Estimates, from a fitted model

Columns: ML-estimated shear modulus [GPa]; ML-estimated H_V [GPa]
S3Tl2: 10.0, 0.63
SeAs2: 21.5, 1.34
AgF4Y: 29.2, 2.03
monoclinic K3NaRu2S6 [C2/m, No. 12]: 12.8, 1.82
cubic Al0.56S0.24Co6.32W0.88 [Pm-3m, No. 221]: 94, 5.6
Ti3Si0.4Ge0.6C2: 133, 3.32
barium aluminum tantalate: 102, 13.5
hexagonal Co0.3Fe0.7Sn [P6/mmm, No. 191]: 53, 5.0
Ba0.42Ni4Sb7.24Sn4.76: 43.6, 4.78
Co2MoS: 73, 7.1
Ni4As3.55Sn8.45: 40.0, 3.38
Ca0.92Eu0.08: 8.4, 0.443
Nb2O8SbYb: 61, 7.3
C2GePt3: 67, 6.1
H2O2Sr: 19.6, 2.54
As0.8BSb0.2: 117, 17.5
Mg2Si0.44Sn0.11Ge0.44Bi0.01: 44.3, 4.85
HfO4Sn: 96, 10.3
InNZr2: 80, 3.28
Tl2Ga0.02Ge0.98Se3: 8.3, 0.74
CaMgSi0.25Ge0.75: 40.8, 3.90
TiZn0.2Cd0.8Sb2Ni2: 47.2, 5.1
K3PO4: 16.8, 1.74
tetragonal Ir2Mn1.9In0.1 [P4/mmm, No. 123]: 133, 5.5
Ti3Al0.97In0.03CN: 133, 5.8
Zr0.99Ti0.01 [Im-3m]: 25.9, 1.30
IrO4SiTi6: 99, 10.2
Au3P7: 42.4, 5.2
cubic Ba3Er2O11Zn5 [F-43m, No. 216]: 51, 6.6
B6CeRh12: 84, 10.4
Tb0.7Ho0.3: 23.0, 0.55
Tb2Ni1.78I0.92In0.08: 24.8, 3.19